Estimates from a network trained on simulations for materials that may not exist (not simulated directly).

Within ML-DFT (r2SCAN), C6H2KN3O7 (P2_1/m) is found to have a double refraction of 0.394.
Sb2O5Te (Aem2) was studied in ML-r²SCAN, of the electrons alone, at long wavelengths, where its double refraction equals 0.149.
GaFeY3S7 (P6_3) was studied in ML-r²SCAN and HSE06, where its double refraction equals 0.042.
Hg4Sn4SrBa3Se16 (P-1) was studied in ML-r²SCAN, of the electrons alone, at long wavelengths, where its double refraction equals 0.178.
Within ML-hybrid DFT (HSE06), FeTl2Nd2Sr3O8 (P1) is found to have a double refraction of 0.074.
CuGaO3 (P2_1/m) was studied in ML-r²SCAN+U and HSE06, where its double refraction equals 0.762.
CuRbCs2F6 (Fm-3m) was studied in ML-r²SCAN and HSE06, where its double refraction equals 0.001.
Within ML-hybrid DFT (HSE06), Na2Ti3Br8 (C2/m) is found to have a double refraction of 0.103.